# Neural-network predictions for materials that may not exist (not calculations)

Formula	Theory	Remark	Φ_Bn [eV]
Pm-3m MgPd(110) on P63mc CdS(10-10)	ML-r2SCAN+rVV10 with HSE06 band edges	this method failed a lab check	0.21
Pmmn Cu3Al(100) on Pnma GeS(100)	ML-r2SCAN+rVV10 with HSE06 band edges	this method failed a lab check	0.88
cubic iridium(110) on a rhombohedral SrZrN2(10-14) substrate	ML-r2SCAN+rVV10 with HSE06 band edges	this method failed a lab check	-0.01
orthorhombic nickel germanide (001) on a hexagonal lithium peroxide (11-20) substrate	ML-r2SCAN+rVV10 with HSE06 band edges	this method failed a lab check	1.73
tetragonal tin(110) on a cubic boron nitride (100) substrate	ML-r2SCAN+rVV10 with HSE06 band edges	this method failed a lab check	3.37
rhombohedral LaCuO3(10-14) on an orthorhombic zinc orthostannate (100) [spinel (110)] substrate	ML-r2SCAN+rVV10 with HSE06 band edges	this method failed a lab check	1.40
I4/mmm SrGa4(101) on F-43m BAs(110)	ML-r2SCAN+rVV10 with HSE06 band edges	this method failed a lab check	1.45
Fm-3m DyH2(110) on R-3c Ga2O3(01-12)	ML-r2SCAN+rVV10 with HSE06 band edges	this method failed a lab check; 4f levels left out	0.36
trigonal tantalum hemicarbide (10-10) on a monoclinic zirconia(11-1) substrate	ML-r2SCAN+rVV10 with HSE06 band edges	this method failed a lab check	0.99
cubic palladium(111) on a cubic polonium dioxide (111) substrate	ML-r2SCAN+rVV10 with HSE06 band edges	this method failed a lab check	0.18
cubic cobalt disilicide (111) on a cubic potassium hydride (100) substrate	ML-r2SCAN+rVV10 with HSE06 band edges	this method failed a lab check	2.50
cubic gold(110) on a cubic sodium sulfide (110) substrate, coincidence cell 3	ML-r2SCAN+rVV10 with HSE06 band edges	this method failed a lab check	1.30
cubic palladium(100) on a cubic osmium monosilicide (100) substrate	ML-r2SCAN+rVV10 with HSE06 band edges	this method failed a lab check	0.71
Fm-3m Ag(100) on Pnma YScO3(001)	ML-r2SCAN+rVV10 with HSE06 band edges	this method failed a lab check	3.49
P6/mmm SrAg5(0001) on R32 Ga7Te10(01-12)	ML-r2SCAN+rVV10 with HSE06 band edges	this method failed a lab check	0.76
Fm-3m NiSi2(110) on P-3m1 SnSe2(0001)	ML-r2SCAN+rVV10 with HSE06 band edges	this method failed a lab check	0.14
Fm-3m Au(100) on Fd-3m ZnGa2O4(100), fit 2	ML-r2SCAN+rVV10 with HSE06 band edges	this method failed a lab check	0.75
hexagonal Zr5Ge3(10-10) on a tetragonal zinc tin phosphide (110) substrate	ML-r2SCAN+rVV10 with HSE06 band edges	this method failed a lab check	0.89
tetragonal titanium aluminide (101) on a cubic cadmium sulfide (110) substrate	ML-r2SCAN+rVV10 with HSE06 band edges	this method failed a lab check	-0.18
cubic aluminum(110) on an orthorhombic RbO(011) substrate	ML-r2SCAN+rVV10 with HSE06 band edges	this method failed a lab check	2.68
hexagonal hafnium diboride (11-20) on a tetragonal zirconia(001) substrate	ML-r2SCAN+rVV10 with HSE06 band edges	this method failed a lab check	1.37
hexagonal tantalum diboride (10-11) on an orthorhombic Ag3PSe4(010) substrate	ML-r2SCAN+rVV10 with HSE06 band edges	this method failed a lab check	0.58
tetragonal ruthenium dioxide (101) on a cubic boron nitride (110) substrate	ML-r2SCAN+rVV10 with HSE06 band edges	this method failed a lab check	4.22
tungsten(111) (Im-3m) on a rhombohedral magnesium titanate (0001) substrate	ML-r2SCAN+rVV10 with HSE06 band edges	this method failed a lab check	0.65